Learned estimates of DFT results for possibly hypothetical materials

compound	symmetry	theory	density of states at the Fermi level [per eV per atom]
intermetallic Ni6Pd8In	Cmmm	ML-r²SCAN	0.86
ordered MgNi6Sb1.5As0.5	P3m1	ML-r²SCAN	0.62
intermetallic Sn2Al2In	F-43m	ML-r²SCAN	0.435
mercury ruthenium oxide HgRuO3	Pmmm	ML-r²SCAN	0.273